# Surrogate-model predictions for possibly hypothetical materials

When BaSbCuTe2S (Cmcm) is calculated with ML-r²SCAN+rVV10 and r²SCAN, the hole polaron binding is 28 meV.

We ran ML-DFT-r2SCAN on monoclinic samarium vanadate (C2/c) and found that its hole polaron binding is 273 meV.

We ran ML-DFT-r2SCAN on M'-type dysprosium tantalate and found that its hole polaron binding is 259 meV.

When YMgBiSe4 (Fd-3m) is calculated with ML-DFT-r2SCAN, the hole polaron binding is 45 meV.

We ran ML-DFT-r2SCAN on tetragonal Al2SiS (I-42d) and found that its hole polaron binding is 22.4 meV.

We ran ML-r²SCAN+rVV10 and r²SCAN on rhombohedral BaSrSeS (R3m) and found that its hole polaron binding is 73 meV.

We ran ML-DFT-r2SCAN on monoclinic Ba3Sr3As6N14 (P2/c) and found that its hole polaron binding is 189 meV.

When tetragonal Ba2Sr2SbAsO (I4mm) is calculated with ML-r²SCAN+rVV10 and r²SCAN, the hole polaron binding is 32 meV.

When Mg2Cd2OSe3 (C2) is calculated with ML-r²SCAN+rVV10 and r²SCAN, the hole polaron binding is 59 meV.

When triclinic strontium aluminum nitride (Sr3Al3N5) (P-1) is calculated with ML-DFT-r2SCAN, the hole polaron binding is 200 meV.

When triclinic Be8Si2Ge6Sb7As9 (P-1) is calculated with ML-DFT-r2SCAN, the hole polaron binding is 2.06 meV.

We ran ML-DFT-r2SCAN on Al8In5Cu7As2S20 (Pm) and found that its hole polaron binding is 44 meV.

When orthorhombic Na2GeOS2 (Cmc21) is calculated with ML-r²SCAN+rVV10 and r²SCAN, the hole polaron binding is 163 meV.

When tetragonal InGeSbO6 (P42nm) is calculated with ML-DFT-r2SCAN, the hole polaron binding is 212 meV.

When triclinic Rb4ZnSbAs6P (P-1) is calculated with ML-r²SCAN+rVV10 and r²SCAN, the hole polaron binding is 32 meV.

When trigonal strontium cadmium silver phosphide (SrCdAg2P2) (P-3m1) is calculated with ML-DFT-r2SCAN, the hole polaron binding is 12.3 meV.